# Approximate values from a learned model

AgSiAl2Se4 (I-4) by ML-r2SCAN → F_vib(200 K) 8.3 meV per atom
Ba2Fe3Ni3Sn4Ge7 (P3m1) by ML-r2SCAN → F_vib(200 K) -1.0 meV per atom